Estimates for ideal, clean interfaces

Compound  Theory  Remark  W_sep [J/m^2]
cubic NbC(100)/zircon-type ThSiO4(110) interface  ML-r2SCAN+rVV10  this method failed a lab check: work of separation  1
full-Heusler Co2FeAl(111)/orthorhombic Pd7Se4(010) interface  ML-r2SCAN+rVV10  -  3.4